Rough figures, taken from calculations and perturbed at random.

The table lists the approximate HSE06 binding energy (positive if they attract) (between neutral defects) for a Sn atom occupying an In lattice site neighboring a Zn atom occupying an In lattice site in c-In₂O₃ as 2.3 eV.
The segregation energy from the bulk obtained with approximate HSE06 (VASP, unrelaxed) for the antimony impurity occupying silicon site 1 in plane 5, surrounded by 4 Si, at an amorphous Co₀.₅₀Si₀.₅₀ contact on silicon (sample 2) is -0.48 eV.
Approximate r2SCAN+rVV10 with HSE06 band edges | Cu(111) on Y2Si2O7(111) (thortveitite structure) | electron barrier | 2.41 eV
The metastable transition level below conduction band (+3/+2) that approximate HSE06 assigns to a B atom occupying a Si lattice site neighboring a N atom occupying an O lattice site in hafnon (HfSiO₄) is 4.9 eV.
In the case of the Sb(011̄2)/1L α-In₂Se₃ (tetrahedral In down) contact, the unrelaxed work of separation from approximate r2SCAN+rVV10 is 0.09 J/m².
In the approximate r2SCAN+rVV10 with HSE06 band edges description of a monoclinic SrBiO₃(010)/orthorhombic SrZrO₃(001) stack, the conduction offset (film less substrate) is about -1.95 eV.
In the case of Sc on Si's site next to Ti on Si's site in 4H-SiC (P63mc), the binding energy (positive if they attract) (between neutral defects) from approximate HSE06 is about -0.27 eV.
[approximate r2SCAN] The energy relative to the main interface site (in place of Si, in the sixth atomic layer of Si) for substitutional Ga on Ge or Si sites at the Si₀.₇₅Ge₀.₂₅/Si(001) interface (1.69×10¹⁴ per cm²) (remark: the alloy is an ordered stand-in) is 0.13 eV.
The entry for a Σ5(310) Mo grain boundary with S at interstitial sites 1 and 3 records the approximate r2SCAN (Ansatz, on a learned potential's structure, coarse mesh) segregation energy per defect as about -2.75 eV.
Based on approximate r2SCAN+rVV10 with HSE06 band edges, the electron barrier from the lower sheet into the upper for GaS on ZrNBr is estimated at 0.6 eV.
Using approximate HSE06, we find that the binding energy (positive if they attract) (Fermi level at the valence band's top) for a substitutional C impurity neighboring a substitutional N impurity in Si is -0.23 eV.
Based on approximate HSE06, the transition level below conduction band (0/-1) for a Sn atom occupying an In lattice site neighboring an In vacancy in InP (indium phosphide) (remark: Sn_In–v_In(0) can rearrange into a lower defect; Sn_In–v_In can rearrange into a lower defect) is estimated at 1.2 eV.
System: an In₀.₁₂₅Ga₀.₈₇₅P₀.₈₇₅Sb₀.₁₂₅/GaAs heterostructure, coherently strained to (001)-oriented GaAs; functional: approximate HSE06 + spin-orbit coupling; electron barrier from the first layer into the second: -0.36 eV.
The approximate r2SCAN result for the unrelaxed work of separation of crystalline WYN₂ on an a-HfO₂ substrate, with 4.5 O/nm² at the interface (remark: a learned potential made the glass) is about 3.69 J/m².
What does approximate HSE06 give for the migration barrier (in all three dimensions) of H migration by the interstitial mechanism in Al2O3 (R-3c, corundum, charge -1)? about 1.46 eV.
The table lists the approximate r2SCAN segregation energy (from the interior of GaSb) for boron occupying the gallium site at the boundary between the InAs layer and the underlying GaSb(001) (0.66×10¹⁴ per cm²) as about -0.02 eV.
For a La atom occupying an Al lattice site neighboring the O self-interstitial in alpha-Al₂O₃ (#167), the approximate HSE06 metastable transition level below conduction band (-1/-2) is 4.14 eV.
